Surrogate-model predictions

- HfZrO4 (Pc), Vac_{Hf}–O_{i} pair, an ordered alloy: surrogate HSE06 (remark: shallow levels aren't counted) transition level ε(2−/4−) measured from the VBM 2.26 eV
- 4H-SiC (P63mc), C_{Si}–Te_{Si} pair: ML-HSE06 complex binding energy (positive means attraction) for (C_{Si}–Te_{Si})[2+] from C_{Si}[0] + Te_{Si}[2+] 0.18 eV
- GaN, Y_{Ga}–Vac_{N} pair: ML-predicted HSE06 complex binding energy (positive means attraction) for p-type limit, EF = Ev 0.42 eV
- corundum Al2O3 (R-3c), diffusion of Al-site Sr via Al vacancies, q=-4: ML-estimated r2SCAN migration barrier 2.68 eV
- 2H-WS2 (P63/mmc), Sn_{W}–Vac_{S} pair: surrogate HSE06 complex binding energy (positive means attraction) for neutral pair from neutral constituents 0.73 eV
- β-Ga2O3 (C2/m), Mg on Ga's site next to interstitial vanadium (V, which isn't a vacancy): surrogate HSE06 (remark: shallow levels aren't counted) transition level ε(+/0) measured from the VBM 3.62 eV
- monoclinic ZrO2 (P21/c), Ag_{i} diffusion, q=0: ML-predicted r2SCAN migration barrier 2.07 eV
- 2H-MoS2, Mg_{Mo}–Se_{S} pair: ML-estimated HSE06 complex binding energy (positive means attraction) for p-type limit, EF = Ev 0.31 eV
- bixbyite In2O3 (Ia-3), Zr on In's site next to interstitial Cr: surrogate HSE06 complex binding energy (positive means attraction) for (Zr_{In}–Cr_{i})[+] from Zr_{In}[+] + Cr_{i}[0] 0.13 eV
- wurtzite BeO (P63mc), F on O's site next to S on O's site: ML-HSE06 (remark: shallow levels aren't counted) transition level ε(−/3−) measured from the VBM 8.84 eV
- monoclinic HfO2 (P21/c), P_{Hf}–S_{O} pair: ML-estimated HSE06 complex binding energy (positive means attraction) for (P_{Hf}–S_{O})[−] from P_{Hf}[−] + S_{O}[0] 1.41 eV
- AlN, Ta_{Al}–Zr_{Al} pair: ML-predicted HSE06 complex binding energy (positive means attraction) for neutral pair from neutral constituents 1.24 eV
- orthorhombic Si2N2O (Cmc21), Ru_{i} diffusion, q=+3: surrogate HSE06 migration barrier 0.97 eV
- C (Fd-3m), Be on C's site next to interstitial N: surrogate HSE06 complex binding energy (positive means attraction) for neutral pair from neutral constituents 4.82 eV
- low quartz (SiO2), C_{i}–O_{i} pair: ML-predicted HSE06 (remark: shallow levels aren't counted) transition level ε(−/2−) measured from the VBM 6.48 eV
- Si, B on a lattice site next to a vanadium interstitial defect: surrogate HSE06 complex binding energy (positive means attraction) for (B_{Si}–vanadium_{i})[0] from B_{Si}[−] + vanadium_{i}[+] 0.56 eV